Surrogate-model predictions

Crystal  Method  Remark  Work of separation [J/m²]
TiAlN₂ (001) [P4/mmm] [rock salt (100)] on top of BaZrN₂ (001) [P4/nmm]  surrogate r2SCAN+rVV10  this method failed a lab check: work of separation  1.6
KMgF₃ (100) [Pm3̄m] on top of Ba₃TiS₅ (001) [I4/mcm]  surrogate r2SCAN+rVV10  -  0.61